ML estimates for known or invented materials

Crystal & Functional & Electron injection barrier [eV] \\
\hline
AgMg(110) on SiO2(100) (rutile structure) & ML-r2SCAN+rVV10 with HSE06 band edges & 1.8 \\
Cu (111) on top of MgGa2O4 (001) & ML-r2SCAN+rVV10 with HSE06 band edges & 1.7 \\
Mo (110) on top of NaF (001) & ML-r2SCAN+rVV10 with HSE06 band edges & 3.3 \\
Rh (111) on top of Ta3N5 (110) & ML-r2SCAN+rVV10 with HSE06 band edges & 0.7 \\
Tl (0001) on top of baddeleyite-type HfO2 (001) & ML-r2SCAN+rVV10 with HSE06 band edges & 1.4 \\
Sb (0001) on top of Ca-terminated CaZrO3 (010) & ML-r2SCAN+rVV10 with HSE06 band edges & 3.3 \\
V (110) on top of WO3 (−101) & ML-r2SCAN+rVV10 with HSE06 band edges & -0.1 \\
Cr (110) on top of SrO (110) & ML-r2SCAN+rVV10 with HSE06 band edges & 0.9 \\
Pb (111) on top of rutile-type TiO2 (110) & ML-r2SCAN+rVV10 with HSE06 band edges & 0.5 \\
W (110) on top of MgAl2O4 (001) & ML-r2SCAN+rVV10 with HSE06 band edges & 3.1 \\
Bi (0001) on top of PbF2 (110) & ML-r2SCAN+rVV10 with HSE06 band edges & 2.5 \\
Cu (111) on top of TeO2 (100) & ML-r2SCAN+rVV10 with HSE06 band edges & 1.7 \\
Au (111) on top of CaF2 (110) & ML-r2SCAN+rVV10 with HSE06 band edges & 5.5 \\
CuAu (101) on top of layered boron nitride-type BN (0001) & ML-r2SCAN+rVV10 with HSE06 band edges & 3.5 \\
V (110) on top of α-cristobalite-type SiO2 (101) & ML-r2SCAN+rVV10 with HSE06 band edges & 3.2 \\
Pb (111) on top of BiOCl (001) & ML-r2SCAN+rVV10 with HSE06 band edges & -0.1 \\